Calculated results with some random noise added

| Formula | System | Functional | Result |
|---|---|---|---|
| ferroelectric orthorhombic HfO2 | Sr at a Hf site | approximate HSE06 | 0/-2 thermodynamic level (from VBM) 1.2 eV |
| silicon | nearest-neighbour pair of a single Mn interstitial and Ga at a site normally held by Si | approximate HSE06 | binding energy (positive if they attract) (Ga_Si(-1) + Mn_i(+2) → Ga_Si–Mn_i(+1)) 1.14 eV |
| 4H-SiC | single As atom replacing Si and Be substituting for Si side by side | approximate HSE06 | stabilization energy of the pair in As_Si(+1) + Be_Si(-1) → As_Si–Be_Si(0) 0.17 eV |